monoclinic SrCrCuSiGe2 in P21/m, #11
functional: ML-r2SCAN
shear-wave speed cs: 2.95 km/s

triclinic Ni13Ge2 in P-1, #2
functional: ML-r2SCAN+rVV10
cell volume per atom: 10.8 Å3/atom

hexagonal Ti5Si3C in P63/mcm, #193
functional: ML-r2SCAN
elastic anisotropy (universal index): 0.032

shimazakiite-4O (calcium pyroborate)
functional: ML-r2SCAN
rate of change of the band gap with pressure: 56 meV/GPa